Estimates from a network trained on simulations (not simulated directly)

ML-r²SCAN+rVV10 with HSE06 band edges predicts that orthorhombic NiGe (001) on top of trigonal BaMg2P2 (0001) (remark: this method failed a lab check) has a Schottky barrier to the conduction band of 0.44 eV.

ML-r²SCAN gives ordered SrIn0.25Ga0.75Si in Pmma, No. 51 a direction-averaged coefficient of linear thermal expansion (CLTE) at 300 K of 14.4 10⁻⁶/K.

ML-r²SCAN+rVV10 gives amorphous S64Y21Zr15 oxynitride with 68% N (remark: a learned potential made the glass) a mass density (ρ) of 4.10 g/cm3.

ML-r²SCAN predicts that the Ni/O-terminated diamond (110) contact has an interfacial energy σ of 1.48 J/m^2.

ML-r²SCAN+rVV10 gives CdTlRhS4 in bilayer form (remark: this method failed a lab check) a W_sep of 0.412 J/m^2.

ML-DD-RSH-CAM predicts that a tin dopant on an antimony site (SnSb) in diantimony triselenide (Sb2Se3) in C2/m, No. 12 (remark: further charges may be stable) has an acceptor ionization energy (0/-) of 0.17 eV.

ML-r²SCAN+rVV10 predicts that amorphous B47C32Si10O11 at 2.273 g/cm³ (remark: a learned potential made the glass) has a formation energy of -0.13 eV atom⁻¹.

ML-r²SCAN+rVV10 with HSE06 band edges gives 1L-PtTe2 contacted by Y (10-10) (remark: this method failed a lab check) a Schottky barrier to the conduction band of 1.18 eV.

ML-r²SCAN+rVV10 predicts that MnCo2SiSe4 in Pmn21, No. 31 has a B0 of 56 GPa.

ML-r²SCAN+rVV10 with HSE06 band edges predicts that trigonal SiO2 (01-11) grown on cubic BeSe (110) has a valence band offset Ev(SiO2) − Ev(BeSe) of -2.92 eV.

ML-r²SCAN+rVV10 predicts that melt-quenched amorphous Ca–Si–O (32.7 at.% Ca, 11.5 at.% Si and 55.8 at.% O) (remark: a learned potential made the glass) has a modulus of elasticity of 74 GPa.

ML-r²SCAN gives strontium disulfide (SrS2) in Cmcm, No. 63 a hole effective mass mh* of 0.72 m_0.

ML-r²SCAN with HSE06's shift gives melt-quenched amorphous Si–B–Ge–O (13.9 at.% Si, 13.1 at.% B, 8.5 at.% Ge and 64.5 at.% O) (remark: a learned potential made the glass; this method failed a lab check) an estimated band gap energy by the Tauc method of 6.25 eV.

ML-HSE06+SOC predicts that In0.0625Al0.75Ga0.1875Sb/Cd0.375Zn0.625Se on a (001) In0.75Al0.25As substrate (remark: this method failed a lab check) has a conduction band offset Ec(Zn0.625Cd0.375Se) − Ec(In0.0625Al0.75Ga0.1875Sb) of -0.82 eV.

ML-r²SCAN predicts that V8NbBe2Ti4Si3 in Fmm2, No. 42 has an elastic shear modulus of 77 GPa.

ML-r²SCAN predicts that a (021)-oriented surface of Y2TeMnGe in Pmc21, No. 26 has a surface energy γ of 0.97 J/m^2.

ML-r²SCAN gives melt-quenched amorphous Mg–Al–Si–O (16.8 at.% Mg, 12.3 at.% Al, 11.9 at.% Si and 59 at.% O) (remark: a learned potential made the glass) an estimated electronic gap counting tail states of 4.10 eV.

ML-r²SCAN predicts that melt-quenched amorphous Ta–La–Hf–Al–O (14.26 at.% Ta, 12.27 at.% La, 5.64 at.% Hf, 1 at.% Al and 66.83 at.% O) (remark: a learned potential made the glass) has a DC dielectric constant of 20.4.

ML-r²SCAN predicts that a neutral oxygen vacancy (VO) in Th2Te3O11 in P21/c, No. 14 (under oxygen-rich conditions) has a ΔEf of 2.27 eV.

ML-r²SCAN predicts that Cu6GeWO8 in F-43m, No. 216 has an elastic shear modulus of 20.2 GPa.

ML-r²SCAN+rVV10 gives Be3Se2S in P21/m, No. 11 a hole effective mass mh* of 0.65 m_0.

ML-r²SCAN gives Dy10Fe9Ge5Pd6 in P-62m, No. 189 a plasma energy of 1.62 eV.

ML-HSE gives RhYS3 in Imm2, No. 44 an estimated energy band gap of 1.24 eV.

ML-RPBE predicts that a (130)-oriented surface of Li5GaSn2Te4Pd in Cmc21, No. 36 has a C adsorption energy (RPBE) of 4.28 eV.

ML-r²SCAN with HSE06 band edges predicts that Li on Cd's site in CuCd2AlSe4 in C2/c (in the growth that favours it most) (remark: further charges may be stable) has a defect formation energy with EF halfway between the VBM and CBM of 0.17 eV.

ML-r²SCAN gives a (041)-oriented surface of TaScBC in Cmcm, No. 63 a vacuum work function of 3.77 eV.

ML-r²SCAN+rVV10 with HSE06 band edges predicts that Pm-3m ScPt3(110) on R-3m CuCrO2(01-12) (remark: this method failed a lab check) has a Schottky barrier to the conduction band of 1.63 eV.

ML-r²SCAN+D4 gives barium copper tin sulfide (BaCu2SnS4) in P-1, No. 2 a B0 of 49.9 GPa.

ML-r²SCAN+rVV10 predicts that a neutral strontium vacancy (VSr) in Sr2Sb in I4/mmm, No. 139 (under strontium-rich conditions) has a ΔEf of 0.71 eV.

ML-r²SCAN predicts that a neutral chromium vacancy (VCr) in AlCr6Si in P4/mmm, No. 123 (under chromium-rich conditions) has a ΔEf of 1.66 eV.

ML-r²SCAN+rVV10 predicts that Rh(001) on Nb-ended NbB2(0001) (aluminium diboride structure) (remark: this method failed a lab check) has an ideal work of separation of 6.34 J/m^2.

ML-r²SCAN gives a (010)-oriented surface of Ga6O7 in P-1, No. 2 an IP of 5.87 eV.